Machine-learning estimates:

When Ca2TaVO6 (P-1) is calculated with ML-r²SCAN+U, the transverse elastic wave velocity vt is 4.00 km/s. We ran ML-DFT-r2SCAN on MnNbInGaIr2 (P-1) and found that its intensity reflection coefficient at 450 nm is 52.2 %. When HgTi11O20 (P-1) is calculated with ML-r²SCAN+U, the C12 is 105 GPa. We ran ML-DFT-r2SCAN on NaCo2O4 (R-3m) and found that its lowest energy among non-FM spin configurations, referenced to FM is -5 meV per magnetic atom.